Machine-learning estimates, not calculations

| formula | symmetry | system | functional | remark | result |
|---|---|---|---|---|---|
| diamond cubic Si | Fd-3m | interstitial Mn next to interstitial vanadium (V, which isn't a vacancy) | ML-HSE06 hybrid DFT | - | binding energy (positive if they attract) (between neutral defects) 1.29 eV |
| wurtzite GaN | P63mc | S on N's site next to interstitial C | surrogate HSE06 hybrid DFT | shallow levels aren't counted | transition level above valence band (+3/+2) 0.67 eV |
| monoclinic ZrO2 | #14 | pair made of Be at the Zr position and Cd at the Zr position | estimated HSE06 hybrid DFT | shallow levels aren't counted | transition level above valence band (0/-1) 1.21 eV |
| SnO | P4/nmm | W migration by the interstitial mechanism, tetragonal, charge +1 | ML-r2SCAN meta-GGA | - | migration barrier 1.15 eV |
| YOF | R-3m | Br migration by the interstitial mechanism, rhombohedral, charge +3 | ML-r2SCAN meta-GGA | - | migration barrier 1.82 eV |
| monoclinic HfO2 | #14 | pair made of a Fe interstitial and an O self-interstitial | estimated HSE06 hybrid DFT | shallow levels aren't counted | transition level above valence band (-1/-2) 4.17 eV |
| ordered Hf0.5Zr0.5O2 | #7 | pair made of Re at the Zr position and Ta at the Hf position, chemically ordered alloy | ML-estimated HSE06 hybrid DFT | shallow levels aren't counted | transition level above valence band (+3/+2) 2.65 eV |
| 4H-SiC | - | pair made of Li at the C position and a C vacancy defect | ML-estimated HSE06 hybrid DFT | shallow levels aren't counted | transition level below conduction band (+3/+2) 3.1 eV |
| α-Al2O3 | R-3c | Ga on Al's site next to interstitial vanadium (V, which isn't a vacancy) | ML-HSE06 hybrid DFT | - | binding energy (positive if they attract) (Ga_Al(0) + vanadium_i(+2) → Ga_Al–vanadium_i(+2)) 0.13 eV |
| rutile GeO2 | P42/mnm | B on Ge's site next to Li on Ge's site | estimated HSE06 hybrid DFT | - | binding energy (positive if they attract) (B_Ge(-1) + Li_Ge(-3) → B_Ge–Li_Ge(-4)) -0.81 eV |
| zincblende ZnSe | - | pair made of Be at the Zn position and Na at the Zn position | ML-predicted HSE06 hybrid DFT | - | binding energy (positive if they attract) (Fermi level at mid-gap) 0.16 eV |
| zircon-type ZrSiO4 | - | pair made of Ti at the Zr position and a H interstitial | estimated HSE06 hybrid DFT | - | binding energy (positive if they attract) (between neutral defects) 2.67 eV |
| rhombohedral perovskite LaAlO3 | - | pair made of Lu at the La position and a Na interstitial | ML-HSE06 hybrid DFT | shallow levels aren't counted | transition level above valence band (+2/+1) 0.09 eV |
| tetragonal SrTiO3 | - | pair made of P at the Ti position and Zr at the Ti position | ML-HSE06 hybrid DFT | shallow levels aren't counted | transition level above valence band (+1/-1) 3.28 eV |
| ZnTe | F-43m | B on Zn's site next to S on Te's site | ML-HSE06 hybrid DFT | - | binding energy (positive if they attract) (between neutral defects) 0.01 eV |
| zinc-blende CdTe | F-43m | C on Te's site next to Mo on Cd's site | ML-estimated HSE06 hybrid DFT | shallow levels aren't counted | transition level below conduction band (+1/-1) 1.25 eV |
| zincblende GaAs | - | pair made of Li at the Ga position and Zn at the Ga position | ML-predicted HSE06 hybrid DFT | shallow levels aren't counted | transition level below conduction band (0/-1) 1.25 eV |
| CuAu-I ordered In0.5Ga0.5As | - | pair made of Sc at the In position and W at the In position, chemically ordered alloy | estimated HSE06 hybrid DFT | shallow levels aren't counted | transition level below conduction band (+2/+1) 0.4 eV |
| InGaZnO4 | #10 | pair made of Cd at the Ga position and Ti at the Ga position, chemically ordered alloy | estimated HSE06 hybrid DFT | shallow levels aren't counted | transition level above valence band (+1/0) 0.31 eV |
| rutile SnO2 | - | interstitial Ta (Ta(i)) diffusion, +2 charge state | ML-predicted HSE06 hybrid DFT | - | migration barrier 1.68 eV |
| anatase (TiO2) | - | pair made of In at the Ti position and In at the Ti position | ML-estimated HSE06 hybrid DFT | shallow levels aren't counted | transition level above valence band (+1/0) 0.65 eV |
| Si2N2O | #36 | pair made of Sc at the Si position and Sn at the Si position | ML-predicted HSE06 hybrid DFT | - | binding energy (positive if they attract) (between neutral defects) 0.22 eV |
| bixbyite In2O3 | Ia-3 | Si on O's site next to interstitial Cl | ML-HSE06 hybrid DFT | - | binding energy (positive if they attract) (between neutral defects) 1.32 eV |
| w-AlN | - | pair made of Ti at the Al position and a Cl interstitial | ML-HSE06 hybrid DFT | - | binding energy (positive if they attract) (Ti_Al(+1) + Cl_i(+1) → Ti_Al–Cl_i(+2)) -0.16 eV |
| zincblende ZnS | - | diffusion of Zn-site W via Zn vacancies, +2 charge state | estimated r2SCAN meta-GGA | - | migration barrier 2 eV |
| β-Si3N4 | #176 | pair made of Ga at the N position and an O interstitial | estimated HSE06 hybrid DFT | shallow levels aren't counted | transition level above valence band (+4/+3) 0.19 eV |
| wurtzite ZnO | - | interstitial Ga (Ga(i)) diffusion, +1 charge state | estimated r2SCAN meta-GGA | - | migration barrier 0.83 eV |
| α-quartz SiO2 | - | pair made of S at the O position and Zn at the Si position | surrogate HSE06 hybrid DFT | - | binding energy (positive if they attract) (between neutral defects) 4.07 eV |